Source of all values: a machine-learned model estimating the named method's output, not calculations or measurements. Some random noise has been added.

The ML-predicted r2SCAN functional places the segregation energy for the Zr interstitial at the plane of contact between Zr2Si and SiGe(001) (remark: an idealized interface) at -2.68 eV.
The ML-predicted r2SCAN result for the segregation energy (energy change on moving the dopant from inside the semiconductor to its most stable interface site) of one Fe atom in an interstitial position at the interface of Si(110) with an overlayer of PtSn (remark: an idealized interface) is -1.5 eV.
Q: What is the ML-predicted r2SCAN segregation energy (final minus initial energy as the dopant leaves the semiconductor interior for the best interface site) for interstitial H at the plane of contact between Lu3Si5 and Si(111) (remark: an idealized interface)? A: -1.6 eV.
With ML-predicted r2SCAN, the best-site segregation energy for the YGa (relaxed from COD 2310244)/Si(111) heterointerface hosting the O interstitial (remark: an idealized interface) is -1.7 eV.
The segregation energy (best interface site versus semiconductor bulk, negative values favour pile-up) obtained with ML-predicted r2SCAN for a single vanadium interstitial at the plane of contact between Hf and Si(110) (remark: an idealized interface) is -2.86 eV.
The entry for interstitial Cl placed at the Ti2N (relaxed from COD 1100031)-on-SiGe(001) interface (remark: an idealized interface) records the ML-predicted r2SCAN dopant segregation energy (best interface site relative to the semiconductor interior, negative if the interface is preferred) as -2.5 eV.
The ML-predicted r2SCAN value of the segregation energy (energy change on moving the dopant from inside the semiconductor to its most stable interface site) for a single W interstitial sitting between the TiPdGe (relaxed from COD 8102974) film and the SiGe(001) surface (remark: an idealized interface) is -2.42 eV.
At the ML-predicted r2SCAN level, the segregation energy (negative when the best interface site is more stable than a site inside the semiconductor) for Te occupying one Ge site placed at the LaIr2-on-Ge(001) interface (remark: an idealized interface) is -2.72 eV.
For interstitial Mo at the boundary between SiGe(110) and a film of IrSi (MnP type) (remark: an idealized interface), the best-site segregation energy expected from ML-predicted r2SCAN is -0.8 eV.
For an interface between Ca2In and Ge(110) containing a single Ta interstitial (remark: an idealized interface), the interface segregation energy (referenced to the dopant inside the semiconductor, negative if the best interface site attracts it) at the ML-predicted r2SCAN level of theory is -1.37 eV.
For the bulk-to-interface segregation energy of Al substituting for Si at the plane of contact between AuCu3 (relaxed from COD 9013496) and Si(001) (remark: an idealized interface), ML-predicted r2SCAN yields -1.3 eV.
The ML-predicted r2SCAN value of the energy of segregation (dopant at the optimal interface site minus dopant in the semiconductor) for an interface between Lu (hcp) and Si(111) containing Sn substituting for Si (remark: an idealized interface) is about -0.8 eV.
ML-predicted r2SCAN | the NiGa/SiGe(001) heterointerface hosting one Sn atom in place of a host Si atom (remark: an idealized interface) | segregation energy (minimum dopant energy over interface sites minus its energy within the semiconductor) | 0.1 eV
Result for a single Ni interstitial at the interface that SiGe(110) forms with Ca (fcc) (remark: an idealized interface), ML-predicted r2SCAN level, interfacial segregation energy (energy at the preferred interface site, taking the semiconductor interior as zero): -1.0 eV.
